Estimates, from a fitted model

Each compound, then its ML-estimated formation enthalpy per atom [eV per atom]
TmAl2Cu is -0.48
In7Ir3 is -0.28
KY6TaBe3O15 is -3.51
GaGePd2 is -0.55
Ho3LaCu3S9 is -1.63
Al3Co is -0.40
Yb3ReO8 is -3.07
CdI is -0.51
cubic La2Ru [Pa-3] is -0.25
Ta2Cd4In2Te3Se9 is -0.64
Pd3Ge is -0.49
Y0.24Gd0.76C2 is -0.31
Tb3MnNb2As3O18 is -2.66
Ce5Os3 [P63/mcm] is -0.29
Ag2As is 0.04
Fe2Ge12MoPd2 is -0.14
Yb5Cu4 is -0.22
Ge2N3 is -0.17
GdYO3 is -3.86
Ca7V2O13 is -3.10
K4Yb2P8O25 is -2.78
CaBi3Cl11 is -1.34
CsB2BrCl8 is -1.21
CeBaLa6Re3O18 is -3.14
Cs2RbLaCl6 is -2.45
Sc3O4 is -3.89
K4SnTe4 is -0.97
CaNiOSe is -1.69
Na2Cu3CrSe3O16 is -1.12
CrAu3 is -0.03
Br2O3 is -0.04
Cs2SnS2 is -1.10